However they are worded, all statements below give machine-learned estimates of the named method's results, not calculations or measurements. Some random noise has been added.

In this work, the total neutral-cluster binding energy for a monovacancy with one N and three C substituted in its first shell in germanium at the ML-estimated HSE06 level is 2.2 eV.
Checked the ML-estimated HSE06 binding energy (cost of moving the two defects far apart, all species neutral) for the nearest-neighbour pair of substitutional Be on the Si site and one Al atom in place of a host Ge atom in SiGe and got 0.2 eV.
Going by ML-estimated HSE06, the neutral complex binding energy for one Pd atom in place of a host Ge atom adjacent to the W_Si substitutional defect in SiGe, ordered as zinc blende (the real alloy is random) should be 0.6 eV.
ML-estimated HSE06 predicts the incremental interstitial binding energy for an extra Hf atom between lattice sites attached to a vacancy with one In on neighbouring lattice sites in Si (remark: all defects neutral) to be 2.69 eV.
For a monovacancy with four Be substituted in its first shell in Ge (Fd-3m) with the Na interstitial attached, the sequential binding energy (energy with which the preformed neutral cluster holds one further neutral interstitial) at the ML-estimated HSE06 level of theory is about 2.3 eV.
System: a complex of H occupying one Ge site and Fe at an interstitial site at nearest-neighbour separation in germanium; functional: ML-estimated HSE06; binding energy (neutral pair relative to its separate neutral parts, positive if bound): 3.1 eV.
With ML-estimated HSE06, the defect-pair binding energy for Mg at a site normally held by Ge immediately neighbouring one Zr atom in an interstitial position in Ge (remark: all defects neutral) is about 2.1 eV.
In the ML-estimated HSE06 description of substitutional Ru on the Si site directly beside a single Cu atom replacing Ge in SiGe, ordered as zinc blende (the real alloy is random), the pair binding energy (energy of the isolated neutral defects minus that of the neutral pair) is 0.63 eV.
Method: ML-estimated HSE06; property: incremental binding energy (separate cluster and interstitial minus the combined complex, all neutral); structure: the H interstitial trapped by a vacant site bordered by two Sb in substitutional positions in silicon; value: 2.8 eV.
Modelling interstitial Li added to a vacant site bordered by two S in substitutional positions in Si (Fd-3m) (remark: all defects neutral) with ML-estimated HSE06, one finds that the incremental interstitial binding energy is 1.8 eV.
As for a vacancy with three Sn on neighbouring lattice sites in silicon with N at an interstitial site attached, the trapping energy (energy released when the neutral cluster binds one more neutral interstitial) with ML-estimated HSE06 comes out at 3.0 eV.
The ML-estimated HSE06 functional places the pair dissociation energy (energy needed to split the neutral pair into isolated neutral defects) for the nearest-neighbour pair of a single Bi atom replacing Si and the Hf interstitial in SiGe, ordered as zinc blende (the real alloy is random) at about -0.20 eV.
Within ML-estimated HSE06, the interstitial-to-cluster binding energy for one H atom in an interstitial position added to a vacancy with three Te on neighbouring lattice sites in silicon (remark: all defects neutral) comes to 2.5 eV.
Our ML-estimated HSE06 estimate of the trap binding energy (last interstitial only, all species neutral, positive if trapped) for the complex formed when an interstitial Na atom joins a vacancy with three Be on neighbouring lattice sites in silicon is about 3.5 eV.
For the vacancy-dopant cluster B2Se2V in Ge (Fd-3m), the total binding energy (energy released on assembling the neutral cluster from isolated neutral defects) at the ML-estimated HSE06 level of theory is about 4.90 eV.
